# A fitted model's guesses for materials that may not exist (not simulated directly)

ML-r2SCAN+rVV10 gives Ti2Si3Ge5Se20 (space group #7) (remark: without LO-TO splitting) an ω_max(Γ) of 467 cm⁻¹.

ML-r2SCAN+rVV10 predicts that ZnCaBaSbAs (space group #36) (remark: without LO-TO splitting) has an ω_max(Γ) of 239 cm⁻¹.

ML-DFT (r2SCAN) gives Zn2SiSnTe6 (space group #146) (remark: without LO-TO splitting) an ω_max(Γ) of 317 cm⁻¹.

ML-DFT (r2SCAN) gives Sr3Ge2B6O16 (space group #2) (remark: without LO-TO splitting) an ω_max(Γ) of 1380 cm⁻¹.